Estimated by a model fitted to DFT

At the ML-predicted r2SCAN+rVV10 level, TaIr3 (110) covered by HoMg (100) shows a work of separation of 4.7 J/m². According to ML-predicted r2SCAN+rVV10, BaZrO3 (110) covered by BaMoO4 (101) has a work of separation of 0.8 J/m². According to ML-predicted r2SCAN+rVV10, SrO (100) covered by Ti3AlN (100) (remark: this method failed a lab check: work of separation) has a work of separation of 1 J/m². According to ML-predicted r2SCAN+rVV10, Pnma GeSe(001) on P-3m1 CaCd2P2(0001) has a work of separation of 0.4 J/m². According to ML-predicted r2SCAN+rVV10, Ni3P (100) covered by Pd (110) has a work of separation of 3.9 J/m².